Surrogate-model predictions for possibly hypothetical materials (not calculations):

Ge25Si25Sb50 glass | ML-r2SCAN with HSE06's shift (remark: a learned potential made the glass; this method failed a lab check) | predicted optical gap E_opt from Tauc extrapolation 0.33 eV